Learned estimates of DFT results for real and hypothetical materials (not first-principles results):

[ML-r2SCAN] Mn4InSnC2(0001) surface [No. 187]: electron work function = 4.59 eV
[ML-r²SCAN+U] PbSnO3 [No. 186]: G = 23.9 GPa
[ML-r2SCAN] RbLiO2 [No. 4]: valence-band hole effective mass = 8.3 m_e
[an ML model of a dielectric-dependent hybrid + SOC] β-In0.5Ga1.5O3/β-Al0.75In0.5Ga0.75O3 on β-Al0.5Ga1.5O3(−201) (remark: this method failed a lab check): conduction band lineup (second layer measured from the first layer) = 0.36 eV
[ML-HSE06 + SOC] junction between GaAs and GaAs1−xPx (x = 0.25) on a (110) GaAs substrate (remark: this method failed a lab check): conduction band lineup (second layer measured from the first layer) = 0.08 eV
[ML-r²SCAN+rVV10] non-crystalline Hf–Al–O (30.2 at.% Hf, 3.7 at.% Al and 66 at.% O) (remark: a learned potential made the glass): mass per unit volume = 9.02 g/cm^3
[ML-r2SCAN] Ca2Mg3Sc3Pt4 [No. 26]: plasma energy ħω_p = 2.55 eV
[ML-r2SCAN] CaMoO4 [No. 13]: electronic dielectric permittivity εel (r2SCAN meta-GGA) = 4.21
[ML-HSE06] C7H7ClO2 [No. 1]: estimated electronic band gap = 4.40 eV
[ML-r2SCAN] CaZnO2 [No. 62], interchange of one Ca atom and one Zn atom, charge: 0: total energy change on exchanging the positions of two nearby atoms = 1.43 eV
[ML-r2SCAN] Lu2WO6 [No. 15]: me* = 7.0 m_e
[ML-r2SCAN] CaGaW [No. 62], interchange of one Ca atom and one Ga atom, charge: 0: total energy change on exchanging the positions of two nearby atoms = 2.52 eV
[ML-DD-RSH-CAM] SI2O6 [No. 15], substitutional Sc on the O site (remark: further charges may be stable): transition level ε(1+/0) measured from the VBM = 2.19 eV
[ML-r²SCAN+U] VCoAsO6 [No. 163]: ΔEf = -1.68 eV atom⁻¹
[ML-r²SCAN+rVV10 with HSE06 band edges] PtTe–monolayer antimonene interface (remark: this method failed a lab check): Schottky barrier Φn = 1.11 eV
[ML-r2SCAN] Mg4Cr5O [No. 115]: ΔEf = -0.33 eV atom⁻¹